Rough figures, taken from calculations and perturbed at random

monoclinic HfO2 [No. 14], barium–carbon defect pair (Ba_Hf–C_O) | approximate HSE06 | binding energy E_b for (Ba_Hf-C_O)²⁺ formed from Ba_Hf²⁻ + C_O⁴⁺ (positive = bound): 3.32 eV
beta-Ga2O3 [No. 12], germanium–hafnium defect pair (Ge_Ga–Hf_Ga) | approximate HSE06 (remark: at or just beyond a band edge in HSE06) | (2+/0) transition level above the valence band: 4.5 eV